Machine-learning estimates, not calculations

- monoclinic zirconium dioxide (No. 14), Y_{Zr}–As_{O}: ML-predicted hybrid DFT (HSE06) binding energy of the complex for As_{O}^{-} + Y_{Zr}^{-} -> (As_{O}-Y_{Zr})^{2-} (positive means attraction) -0.18 eV
- sinoite (disilicon dinitride oxide), V_{Si}–Lu_{Si}: surrogate hybrid DFT (HSE06) (remark: shallow levels aren't counted) (−/2−) CTL above the VBM 3.24 eV
- cuprite copper(I) oxide, interstitial molybdenum (Mo_{i}) diffusion, +3 charge state: ML-estimated hybrid DFT (HSE06) migration barrier 0.88 eV
- rutile GeO2 (P42/mnm), Ca on Ge's site next to Ta on Ge's site: surrogate hybrid DFT (HSE06) (remark: shallow levels aren't counted) (+/0) CTL above the VBM 0.62 eV
- baddeleyite-type hafnia, Be_{i}–Ba_{Hf}: ML-hybrid DFT (HSE06) binding energy of the complex for Ba_{Hf}^{2-} + Be_{i}^{0} -> (Ba_{Hf}-Be_{i})^{2-} (positive means attraction) 0.5 eV
- quartz (silica) (No. 154), K_{i}–Cd_{Si}: estimated hybrid DFT (HSE06) binding energy of the complex for Cd_{Si}^{2-} + K_{i}^{+} -> (Cd_{Si}-K_{i})^{-} (positive means attraction) 2.57 eV
- zincite (zinc oxide), Si_{Zn}–I_{O}: ML-predicted hybrid DFT (HSE06) (remark: shallow levels aren't counted) (3+/+) CTL above the VBM 2.3 eV
- zinc-blende ZnTe, vacancy-assisted diffusion of substitutional molybdenum on zinc sites, -1 charge state: surrogate DFT (r2SCAN) migration barrier 1.59 eV